Machine-learning estimates, not calculations

## polar orthorhombic hafnium oxide in Pca21, #29, B(Hf)-Fe(i) pair
ML-predicted HSE06 results
pairing energy (energy cost of separating the pair) for neutral pair from neutral constituents: 4.11 eV

## 4H-silicon carbide, B(Si)-Co(i) pair
ML-estimated HSE06 results
pairing energy (energy cost of separating the pair) for B(Si)′ + Co(i)^× -> (B(Si)–Co(i))′: 0.9 eV

## silicon, pair made of Pd on a lattice site and the vanadium interstitial
ML-predicted HSE06 results
pairing energy (energy cost of separating the pair) for neutral pair from neutral constituents: 1.6 eV

## HZO in Pc, #7, Li(Zr)-O(Zr) pair, atomically ordered alloy
estimated HSE06 results
pairing energy (energy cost of separating the pair) for neutral pair from neutral constituents: 1.7 eV

## α-Al2O3 in R-3c, N on O's site next to interstitial Cl
estimated HSE06 results
pairing energy (energy cost of separating the pair) for n-type limit, EF = Ec: -0.05 eV